Learned estimates of DFT results for materials that may not exist (not simulated directly).

Crystal, Method, Remark, Mass density [g/cm^3]
amorphous S88Se7Sb5, ML-r2SCAN+rVV10, a learned potential made the glass, 2.38
amorphous Sb46Te46Ge8, ML-r2SCAN+rVV10, a learned potential made the glass, 5.89
amorphous In48Zn19Si19Ag14 oxide, ML-r2SCAN+rVV10, a learned potential made the glass, 5.91
amorphous Ga22In18Te53S7, ML-r2SCAN+rVV10, a learned potential made the glass, 5.39
amorphous Se38Sb28Te20Ge14, ML-r2SCAN+rVV10, a learned potential made the glass, 5.23
amorphous ZrO2-SiO2-Y2O3 (molar ratio 52.4:42.9:4.7), ML-r2SCAN+rVV10, a learned potential made the glass, 4.14
amorphous Si0.84Zr0.16O0.27N1.15, ML-r2SCAN+rVV10, a learned potential made the glass, 3.43
amorphous Ta73Pb14Co13 oxide, ML-r2SCAN+rVV10, a learned potential made the glass, 7.58
"amorphous TiO2-ZrO2 (37 mol% ZrO2, balance TiO2)", ML-r2SCAN+rVV10, a learned potential made the glass, 4.57
amorphous Al39Lu26Ni23P12 oxide, ML-r2SCAN+rVV10, a learned potential made the glass, 5.38
amorphous As46Mg16Se38, ML-r2SCAN+rVV10, a learned potential made the glass, 4.34
amorphous Ge33Sb15Se52, ML-r2SCAN+rVV10, a learned potential made the glass, 4.90
amorphous Nb2O5-Al2O3-MgO (molar ratio 51.4:28.8:19.8), ML-r2SCAN+rVV10, a learned potential made the glass, 4.11
amorphous Al0.42Si0.36Y0.22O1.39N0.19, ML-r2SCAN+rVV10, a learned potential made the glass, 3.43
amorphous Si0.58Ca0.33Zr0.09O0.85N0.55, ML-r2SCAN+rVV10, a learned potential made the glass, 3.12
amorphous In2O3-MgO (molar ratio 66.7:33.3), ML-r2SCAN+rVV10, a learned potential made the glass, 6.34
amorphous La2O3-HfO2-Al2O3 (molar ratio 35.7:45:19.4), ML-r2SCAN+rVV10, a learned potential made the glass, 6.54
amorphous SrO-La2O3 (molar ratio 71:29), ML-r2SCAN+rVV10, a learned potential made the glass, 5.17
amorphous As22Sb28Ge30Te20, ML-r2SCAN+rVV10, a learned potential made the glass, 5.59
amorphous B2O3-ZnO-P2O5 (molar ratio 40.9:48.5:10.6), ML-r2SCAN+rVV10, a learned potential made the glass, 3.06
amorphous Hf62Ge38 oxide, ML-r2SCAN+rVV10, a learned potential made the glass, 7.39
amorphous GeO2-TiO2-HfO2-In2O3 (molar ratio 76.1:13.2:9.1:1.5), ML-r2SCAN+rVV10, a learned potential made the glass, 4.23
amorphous W59Zr35N6, ML-r²SCAN, a learned potential made the glass, 13.11
amorphous Zr58Te42, ML-r2SCAN+rVV10, a learned potential made the glass, 6.40